Estimates, from a fitted model

# ML-estimated refractive index
cubic K3MgPb2ClO6 [Fd-3] | 1.84
NaZnSiCdP3 | 3.05
CsLaO2 | 1.94
Sn2.1Pb0.9N4 | 3.02
KFeVO4 | 1.97
NH4TiOCl3 | 1.81
Ca3Eu2H12O12 | 1.68
Ag2.4Na5.6PtO6 | 2.08
cubic K2PrHfP3O12 [P2_13] | 1.65
LiZnF3 | 1.47
Na2TiP4O13 | 1.67
KTeCN | 1.93
Na4LiSN3O10 | 1.49
TbMn0.79Ga0.21O3 | 2.30
BeSe0.87O0.13 | 2.36
orthorhombic barium magnesium orthosilicate (BaMgSiO4) [Pnma] | 1.69
Rb2SnN2 | 2.15
Li2ErIO6 | 1.87
sodium hexafluorostannate (Na2SnF6) | 1.33
Y3Cr5O12 | 2.15
K2Mg2(SeO4)3 | 1.60
Tl2HBr3 | 2.09
MnNiTeO6 | 2.47
H3P | 1.71
cubic Be0.83Zn0.17Se [F-43m] | 2.41
Sn6Te10Pb | 4.01
CrMgS4 | 2.75
Tl2Ru2(SeO4)3 | 2.08
Sr0.6Ca0.4Cl2H12O6 | 1.53
SrHfSi3O9 | 1.65
Na2BH4ClS4 | 1.78
Ba4Ga2Ni3C6O22 | 1.78